Estimated by a model fitted to DFT

Crystal; Space group; Case; Theory; Result
diamond; -; complex of a Mn interstitial and interstitial Na; ML-estimated HSE06; binding energy for E_F pinned at the valence band's top -1.24 eV
monoclinic HfO2; -; Ca_Hf-P_Hf complex; ML-HSE06; binding energy associated with Ca_Hf(0) + P_Hf(+1) → Ca_Hf–P_Hf(+1) 1.07 eV
zircon-type ZrSiO4; -; V_Zr defect in the first coordination shell of Be occupying one Zr site; ML-HSE06; binding energy of the complex formed via Be_Zr(-2) + v_Zr(-4) → Be_Zr–v_Zr(-6) -1.69 eV
α-quartz SiO2; -; Al atom occupying a Si site next to an extra, interstitial Be atom; estimated HSE06; binding energy of the +1 complex 2.89 eV
quartz-type GeO2; -; Mg on the Ge sublattice immediately neighbouring the Nb-on-Ge substitution; ML-predicted HSE06; binding energy (positive if they attract) (Mg_Ge(-1) + Nb_Ge(+1) → Mg_Ge–Nb_Ge(0)) 1.42 eV
wurtzite GaN; -; one Cl atom in place of a host N atom paired with the Hf_Ga substitutional defect at nearest-neighbour distance; estimated HSE06; charge-conserving binding energy for Cl_N(+2) + Hf_Ga(+1) → Cl_N–Hf_Ga(+3) -1.14 eV
rutile SnO2; P42/mnm; Cd on Sn's site next to interstitial Cl; estimated HSE06; binding energy (positive if they attract) (Cd_Sn(-2) + Cl_i(+1) → Cd_Sn–Cl_i(-1)) 1.45 eV
β-Ga2O3; C2/m; C on Ga's site next to O on Ga's site; surrogate HSE06; binding energy (positive if they attract) (C_Ga(+1) + O_Ga(-1) → C_Ga–O_Ga(0)) 1.6 eV
HfZrO4; Pc; extra, interstitial Cr atom beside Ti in place of one Zr atom, an ordered alloy; surrogate HSE06; charge-neutral pair binding energy 0.83 eV
rhombohedral perovskite LaAlO3; -; Zr_La-Mn_i pair; ML-HSE06; binding energy for all-neutral constituents 0.96 eV
bixbyite In2O3; -; S substituting for O paired with Ge at a site normally held by In at nearest-neighbour distance; ML-HSE06; complex binding energy with E_F at the host's own trapped hole's level -1.13 eV
wurtzite AlN; -; Ba_Al substitution paired with silicon in place of one nitrogen atom; ML-predicted HSE06; association energy for Ba_Al(+1) + Si_N(+3) → Ba_Al–Si_N(+4) 4.34 eV